# Surrogate-model predictions for real and hypothetical materials (not simulated directly)

Calculations on Al2 C2 Mn1 O7 Sr1 (space group No. 1) with ML-HSEsol yield a net magnetic moment of 0.000 μB/atom. With ML-DFT-r2SCAN, we obtain for Bi1 Pt1 Y1 (space group No. 194) a lowest plasmon of 13.0 eV.